## Zn$_{4}$Pd$_{2}$Ni (I4/mmm), Pd and Zn on each other's sites, charge: 0
ML-r²SCAN results
E$_{f}$ (close antisite pair): 0.74 eV